Estimated by a model fitted to DFT

[estimated HSE] 4H-SiC [P63mc], H on C's site next to Li on Si's site: binding energy (positive if they attract) (H_C(+1) + Li_Si(-1) → H_C–Li_Si(0)) = 2.58 eV
[surrogate HSE] m-zirconium dioxide, Mn-Cl pair (Mn(i)–Cl(O)): binding energy (positive if they attract) (between neutral defects) = 0.77 eV